| formula | space group | case | theory | formation enthalpy [eV] |
|---|---|---|---|---|
| Sr2AlWO6 | No. 139 | neutral O vacancy (V_O), O-rich | ML-r²SCAN+U | 6.01 |
| La2Ir3Mg9 | No. 63 | neutral La vacancy (V_La), La-rich | ML-r2SCAN meta-GGA | 2.84 |